At the ML model of a learned potential level, amorphous Sb41S59 shows a specific mass of 4.04 g cm⁻³.
According to an ML model of a learned potential, amorphous Ge21Si10S61Te8 has a specific mass of 2.48 g cm⁻³.
According to an ML model of a learned potential, a-SiTiOxNy (Si:Ti = 86:14, O:N = 91:9) has a specific mass of 2.38 g cm⁻³.
At the ML model of a learned potential level, amorphous Al56Ta27Si17 oxide shows a specific mass of 4.27 g cm⁻³.
According to an ML model of a learned potential, amorphous As82Sc14Al4 oxynitride with 34% N has a specific mass of 4.08 g cm⁻³.
According to an ML model of a learned potential, amorphous Sb52Ta28La20 oxide has a specific mass of 5.61 g cm⁻³.
At the ML model of a learned potential level, a-Ga0.06Ge0.12Sb0.64Te0.18 shows a specific mass of 5.84 g cm⁻³.
At the ML model of a learned potential level, amorphous Al66Mg28Si6 oxide shows a specific mass of 2.84 g cm⁻³.
At the ML model of a learned potential level, amorphous Al45Sc32As23 oxide shows a specific mass of 3.48 g cm⁻³.
At the ML model of a learned potential level, amorphous Ge21Se70Te9 shows a specific mass of 4.14 g cm⁻³.
According to an ML model of a learned potential, a-Ga0.06Ge0.6Si0.06Te0.28 has a specific mass of 4.99 g cm⁻³.
According to an ML model of a learned potential, a-SiMgOxNy (Si:Mg = 86:14, O:N = 79:21) has a specific mass of 2.50 g cm⁻³.